Properties predicted by machine learning for materials that may not exist (not calculations)

[ML-DFT-r2SCAN] orthorhombic Zn2TlO2N [No. 36]: hole effective mass along the c axis = 2.28 m_0